Estimated by a model fitted to DFT

With estimated r2SCAN+rVV10, we obtain for CuAlO2(01-12) (R-3m) with a ScPd3(100) (Pm-3m) overlayer (remark: this method failed a lab check: work of separation) a work of separation of 1.69 J m-2.
With estimated r2SCAN+rVV10, we obtain for YGe3(010) (Cmcm) with a ThN(100) (Fm-3m) overlayer a work of separation of 2.4 J m-2.
With estimated r2SCAN+rVV10, we obtain for Al(100) (Fm-3m) with a TmTl(110) (Pm-3m) overlayer a work of separation of 1.88 J m-2.
Calculations on NbIr(101) (P4/mmm) with a Ti3AlC(100) (Pm-3m) overlayer with estimated r2SCAN+rVV10 yield a work of separation of 4.04 J m-2.
With estimated r2SCAN+rVV10, we obtain for GeSb2Te4(0001) (R-3m) with a TaSi2(0001) (P6_422) overlayer (remark: this method failed a lab check: work of separation) a work of separation of 1.01 J m-2.
With estimated r2SCAN+rVV10, we obtain for Nb3Te(111) (Pm-3n) with a Zn(0001) (P6_3/mmc) overlayer a work of separation of 3.1 J m-2.
Calculations on CsICl2(01-12) (R-3m) with a Sc2O3(110) (Ia-3) overlayer with estimated r2SCAN+rVV10 yield a work of separation of 0.37 J m-2.
Calculations on TaRu(101) (P4/mmm) with an Al(100) (Fm-3m) overlayer with estimated r2SCAN+rVV10 yield a work of separation of 3.53 J m-2.
With estimated r2SCAN+rVV10, we obtain for P63/mmc AuSn(0001) on Pnma PtGe(001) a work of separation of 1.81 J m-2.
With estimated r2SCAN+rVV10, we obtain for NdPdBi(110) (F-43m) with a ZnS(110) (F-43m) overlayer a work of separation of 0.92 J m-2.
With estimated r2SCAN+rVV10, we obtain for Al(111) (Fm-3m) with a MoN(11-20) (P6_3mc) overlayer a work of separation of 3.28 J m-2.
With estimated r2SCAN+rVV10, we obtain for Fm-3m Co2FeSi(110) on Pnma Sb2S3(101) (remark: this method failed a lab check: work of separation) a work of separation of 1.72 J m-2.
With estimated r2SCAN+rVV10, we obtain for ThGe(100) (Fm-3m) with a Co2Si(001) (Pnma) overlayer a work of separation of 2.85 J m-2.
Calculations on Al2O3(0001) (R-3c) with a HoRh(110) (Pm-3m) overlayer with estimated r2SCAN+rVV10 (remark: this method failed a lab check: work of separation) yield a work of separation of 2.12 J m-2.
With estimated r2SCAN+rVV10, we obtain for ZnAl2Se4(001) (I-4) with a BaTe(100) (Fm-3m) overlayer a work of separation of 0.67 J m-2.
Calculations on MgF2(100) (P4_2/mnm) with a WB2(0001) (P6_3/mmc) overlayer with estimated r2SCAN+rVV10 (remark: this method failed a lab check: work of separation) yield a work of separation of 0.76 J m-2.
Calculations on NiSb2(110) (Pnnm) with a FeNi3(100) (Pm-3m) overlayer with estimated r2SCAN+rVV10 yield a work of separation of 3.15 J m-2.
With estimated r2SCAN+rVV10, we obtain for Rh(111) (Fm-3m) with a Ru(10-11) (P6_3/mmc) overlayer a work of separation of 5.52 J m-2.
Calculations on DyCl3(001) (Cmcm) with a Ga2AsP(001) (P-4m2) [zincblende (100)] overlayer with estimated r2SCAN+rVV10 yield a work of separation of 0.23 J m-2.
Calculations on YCuS2(001) (Pnma) with a Pd(110) (Fm-3m) overlayer with estimated r2SCAN+rVV10 (remark: this method failed a lab check: work of separation) yield a work of separation of 1.37 J m-2.
With estimated r2SCAN+rVV10, we obtain for Cs(110) (Im-3m) with an ErMg(110) (Pm-3m) overlayer a work of separation of 0.57 J m-2.
With estimated r2SCAN+rVV10, we obtain for NdS2(010) (P2_1/c) with a NaErS2(10-14) (R-3m) overlayer a work of separation of 0.73 J m-2.
With estimated r2SCAN+rVV10, we obtain for R-3m Y2C(0001) on P42/mnm TiO2(101) (remark: this method failed a lab check: work of separation) a work of separation of 2.9 J m-2.
With estimated r2SCAN+rVV10, we obtain for TmIn3(110) (Pm-3m) with a BaAg2(112) (Imma) overlayer a work of separation of 1.62 J m-2.
With estimated r2SCAN+rVV10, we obtain for CaMg2N2(0001) (P-3m1) with a BaNb4O6(001) (P4/mmm) overlayer (remark: this method failed a lab check: work of separation) a work of separation of 1.68 J m-2.
With estimated r2SCAN+rVV10, we obtain for I-42m Cu2WS4(001) on I41/a SrMoO4(001) a work of separation of 0.4 J m-2.
Calculations on Pnma YCuS2(100) on P21/c ZrO2(111) with estimated r2SCAN+rVV10 yield a work of separation of 1.05 J m-2.
Calculations on MgGeN2(010) (Pna2_1) with a LaZn(100) (Pm-3m) overlayer with estimated r2SCAN+rVV10 (remark: this method failed a lab check: work of separation) yield a work of separation of 2.82 J m-2.
With estimated r2SCAN+rVV10, we obtain for Na3Sb(0001) (P6_3/mmc) with a BeF2(10-11) (P3_121) overlayer a work of separation of 0.68 J m-2.
Calculations on R-3m NaRhO2(0001) on Pnma SnSe(100) with estimated r2SCAN+rVV10 yield a work of separation of 0.65 J m-2.
With estimated r2SCAN+rVV10, we obtain for P63/mcm Zr5Si3(10-10) on Cmcm HfGe2(021) a work of separation of 3 J m-2.
Calculations on ZrTe2(0001) (P-3m1) with a TaO2(110) (P4_2/mnm) overlayer with estimated r2SCAN+rVV10 yield a work of separation of 0.53 J m-2.